# ML estimates (not simulated directly)

[ML-r²SCAN] Sc5InGa2 (I4/mcm): estimated band gap = 0.00 eV
[ML-r²SCAN] Nb2RhIr3 (I-42m): estimated band gap = 0.00 eV
[ML-r²SCAN] Ca7HfAl2N8 (P-1): estimated band gap = 2.49 eV
[ML-r2SCAN+rVV10] Sr2CuAsP (P42/nmc): estimated band gap = 0.00 eV
[ML-r²SCAN] K2GdScS4 (P2/m): estimated band gap = 2.29 eV
[ML-r²SCAN] La3Pt8Au (R3m): estimated band gap = 0.00 eV
[ML-r²SCAN] LaAu2Zn5 (Immm): estimated band gap = 0.00 eV
[ML-r²SCAN] ReRuOsB6 (Pmn21): estimated band gap = 0.00 eV